Surrogate-model predictions

[ML-estimated HSE06] MoS2 (space group P63/mmc), In migration by the interstitial mechanism, bulk 2H, charge +3: migration barrier = 1.29 eV
[ML-predicted r2SCAN] W (space group Im-3m), Te_W with a neighbouring V_W, bcc: migration enthalpy = 2.35 eV